Machine-learning estimates, not calculations

- LuMg(100) on a Rh(110) substrate: ML-estimated r2SCAN+rVV10 work of separation (WoS) 5 J/m²
- NiAl(110) on InTaO4(010) (wolframite structure): ML-estimated r2SCAN+rVV10 (remark: this method failed a lab check: a work of adhesion's change between two substrates) interfacial cleavage energy 1.9 J/m²
- Fm-3m Al(100) on Cmcm Fe3Al2Si4(001): ML-estimated r2SCAN+rVV10 work of separation (WoS) 3 J/m²
- YSi(010) on a Tb2O2Te(101) substrate: ML-estimated r2SCAN+rVV10 (remark: this method failed a lab check: work of separation) work of separation (WoS) 1.5 J/m²
- WC(10-10) on a Co2MnSi(211) substrate: ML-estimated r2SCAN+rVV10 work of separation (WoS) 4.2 J/m²
- PbS(100) on an AlInAs2(001) [zincblende (100)] substrate: ML-estimated r2SCAN+rVV10 work of separation (WoS) 0.8 J/m²
- YP(100) on a SrO(100) substrate: ML-estimated r2SCAN+rVV10 (remark: this method failed a lab check: work of separation) work of separation (WoS) 0.6 J/m²
- YSb(100) on a Rh(100) substrate: ML-estimated r2SCAN+rVV10 work of separation (WoS) 3 J/m²
- NaLuS2(0001) on a NaHoS2(0001) substrate: ML-estimated r2SCAN+rVV10 work of separation (WoS) 1.4 J/m²
- Li(100) on a NiSi(001) substrate: ML-estimated r2SCAN+rVV10 work of separation (WoS) 2.4 J/m²
- RuAl(100) on a LaMg3(110) substrate: ML-estimated r2SCAN+rVV10 work of separation (WoS) 4.1 J/m²
- Ti5Te4(100) on a CoSi2(110) substrate: ML-estimated r2SCAN+rVV10 work of separation (WoS) 1.2 J/m²
- YAg(100) on a Ca2Ta2O7(100) substrate: ML-estimated r2SCAN+rVV10 (remark: this method failed a lab check: work of separation) work of separation (WoS) 2.1 J/m²
- ZrSiSe(001) on a HfSi2(001) substrate: ML-estimated r2SCAN+rVV10 work of separation (WoS) 0.8 J/m²
- P4/mbm Hf3Si2(110) on F-43m BeSe(110): ML-estimated r2SCAN+rVV10 (remark: this method failed a lab check: work of separation) work of separation (WoS) 2.1 J/m²
- TaB2(10-11) on a NaInSe2(10-14) substrate: ML-estimated r2SCAN+rVV10 (remark: this method failed a lab check: work of separation) work of separation (WoS) 0.9 J/m²
- MnIr(110) on a NaMgF3(101) substrate: ML-estimated r2SCAN+rVV10 (remark: this method failed a lab check: work of separation) work of separation (WoS) 0.9 J/m²
- CuAu(001) on a Ni3N(10-11) substrate: ML-estimated r2SCAN+rVV10 work of separation (WoS) 4.2 J/m²
- Cmcm ZrSi(010) on P4/mmm MnGa(001): ML-estimated r2SCAN+rVV10 work of separation (WoS) 3.2 J/m²
- P63/mmc V2AlC(10-10) on P63/mmc Ru(10-10): ML-estimated r2SCAN+rVV10 work of separation (WoS) 3.4 J/m²
- WB(001) on a trigonal La2O3(01-11) substrate: ML-estimated r2SCAN+rVV10 (remark: this method failed a lab check: work of separation) work of separation (WoS) 1.3 J/m²
- R-3m NiCl2(0001) on Fm-3m Na2S(111): ML-estimated r2SCAN+rVV10 work of separation (WoS) 0.3 J/m²
- P63/mmc Lu(0001) on Fdd2 Sr3P4(100): ML-estimated r2SCAN+rVV10 (remark: this method failed a lab check: work of separation) work of separation (WoS) 2.3 J/m²
- ZnO(0001)B on a ZrSe2(0001) substrate: ML-estimated r2SCAN+rVV10 work of separation (WoS) 0.6 J/m²
- YB2(10-11) on a Ga2AsP(100) [zincblende (110)] substrate: ML-estimated r2SCAN+rVV10 (remark: this method failed a lab check: work of separation) work of separation (WoS) 2 J/m²
- Cs2Se3(010) on a NdS2(100) substrate: ML-estimated r2SCAN+rVV10 work of separation (WoS) 0.4 J/m²
- TaAs(001) on a V3S(110) substrate: ML-estimated r2SCAN+rVV10 work of separation (WoS) 4.2 J/m²
- P63/mmc Zr2InN(0001) on Pm-3m MgAu(111): ML-estimated r2SCAN+rVV10 work of separation (WoS) 3.1 J/m²
- Tl(0001) on B-ended NbB2(0001) (aluminium diboride structure): ML-estimated r2SCAN+rVV10 (remark: this method has passed no lab check, and failed one on pairs that react) interfacial cleavage energy 1.5 J/m²
- HoTl(111) on a Na2Se(111) substrate: ML-estimated r2SCAN+rVV10 (remark: this method failed a lab check: work of separation) work of separation (WoS) 0.7 J/m²
- Co2Si(001) on a DyH2(111) substrate: ML-estimated r2SCAN+rVV10 work of separation (WoS) 2.5 J/m²
- I4/mcm Hf2Si(001) on Fm-3m LaP(100): ML-estimated r2SCAN+rVV10 (remark: this method failed a lab check: work of separation) work of separation (WoS) 2.5 J/m²